Estimated by a model fitted to DFT

| formula | functional | remark | W_sep [J/m^2] |
|---|---|---|---|
| V₃Ge(100) [Pm3̄n]/CuInO₂(112̄0) [R3̄m] | surrogate r2SCAN+rVV10 | this method failed a lab check: work of separation | 3.03 |
| CdS(100) [F4̄3m]/BaWO₄(001) [I4₁/a] | surrogate r2SCAN+rVV10 | - | 0.71 |
| Tm(101̄1) [P6₃/mmc]/TaNi₃(010) [Pmmn] | surrogate r2SCAN+rVV10 | - | 4.33 |
| YbPd(110) [Pm3̄m]/Ru(0001) [P6₃/mmc] | surrogate r2SCAN+rVV10 | - | 3.15 |